- V2FeAg2 [C2/m]: ML-r²SCAN spin polarization of the density of states at the Fermi level 2 %
- ZrNbRu2 [P4/mmm]: ML-r²SCAN spin polarization of the density of states at the Fermi level 39 %
- Sm2Hf4CuPd [Pmm2]: ML-r²SCAN (remark: 4f moments left out) spin polarization of the density of states at the Fermi level 0 %
- NbTaCr14 [P4/mmm]: ML-r²SCAN spin polarization of the density of states at the Fermi level -3 %
- Mn4Zn6Ni7Sn4Rh5 [Cmcm]: ML-r²SCAN spin polarization of the density of states at the Fermi level -8 %
- URuSn [P-62m]: ML-r²SCAN spin polarization of the density of states at the Fermi level 57 %
- FeTi3Al12 [P4/mmm]: ML-r²SCAN spin polarization of the density of states at the Fermi level -8 %
- V3CrMn2 [P4/mmm]: ML-r²SCAN spin polarization of the density of states at the Fermi level -42 %